Neural-network predictions for known or invented materials (not first-principles results):

Fm-3m TaC(100) on Pm-3m Ca3PN(110) / ML-r2SCAN+rVV10 (remark: this method failed a lab check) / work of separation 0.8 J/m²
Sb3Ru on amorphous ZrO2 with 4.5 O/nm² between them / ML-r²SCAN (remark: a learned potential made the glass) / unrelaxed work of separation 1.9 J/m²
HfNb3Ag3SeO14 (No. 2) / ML-r2SCAN+rVV10 / shear modulus 55 GPa
molybdenum in titanium at 600 K / ML-r²SCAN / free energy of segregation to grain boundaries -0.4 eV
AlB2(10-12) deposited on Sb2Te3(0001) / ML-r2SCAN+rVV10 with HSE06 band edges (remark: this method failed a lab check) / electron barrier -0.2 eV
Nb4N5 on a BP(001) substrate / ML-r2SCAN with HSE06 band edges (remark: this method failed a lab check) / electron barrier 1.3 eV
stack with a mixed oxide of gallium (50%) and technetium (50%) between amorphous SiO2 and amorphous HfO2 / ML-r²SCAN (remark: a learned potential made the glass; this method failed a lab check; the HfO2 is largely crystalline) / threshold shift -0.06 V
LaCu5Ge7 (No. 44) / ML-r²SCAN / energy of formation -0.1 eV/atom
a-Te21.3Ti15.5O42.3N20.9 / an ML model of a learned potential / density 4.7 g/cm³
Zr6RuIn2 (No. 189) / ML-r²SCAN / plasma frequency 3.2 eV
FrRbZnCl4 (No. 123) / ML-r2SCAN+rVV10 / mean electron mass 0.4 m_e
Cu6SnWS8 (F-43m), at 300 K / ML-r²SCAN / isotopically pure lattice thermal conductivity 6 W/(m K)
Ir (Fm-3m), dilute Ge solute / ML-r²SCAN / heat of solution from its element 0.5 eV
Y2Se2S (Pnma), S vacancy, in the growth that favours it most / ML-r2SCAN+rVV10 with HSE06 band edges (remark: further charges may be stable) / formation energy with Fermi level in mid gap -0.2 eV
Na4Ca3Cl10 (No. 139) / ML-r2SCAN+rVV10 / mean electron mass 0.5 m_e
Sc2Zn (0001) (No. 194) / ML-r²SCAN / work function 2.9 eV
La3RhC4 (No. 71) / ML-r2SCAN+rVV10, from the Fermi surface / mean plasma frequency 2.8 eV
CoMnV2O8 (No. 113) / ML-r2SCAN+U, with HSE06's ε∞ / static permittivity 34
CsCuTe (No. 76), neutral vacancy on the Te sublattice (V_Te), μ_Te at the Te-rich limit / ML-r²SCAN / defect formation energy 3.2 eV
amorphous C48Si52 at 2.315 g/cm³ / ML-r2SCAN+rVV10 (remark: a learned potential made the glass) / Young's modulus 180 GPa
Ti4MnV16Ni3O48 (No. 113) / ML-HSE / predicted band gap 1.8 eV
amorphous Hf55Sc20Zr18Co7 oxynitride with 11% N / ML-r2SCAN+rVV10 (remark: a learned potential made the glass) / formation energy -3.4 eV/atom
junction between In0.125Al0.25Ga0.625N and InxGa1−xN (x = 0.125), coherently strained to (0001)-oriented Al0.1875Ga0.8125N / ML-HSE06 + spin-orbit coupling (remark: this method failed a lab check) / hole barrier from the first layer into the second -0.2 eV
Pt7Ga5 (No. 12) / ML-r²SCAN / predicted band gap 0.0 eV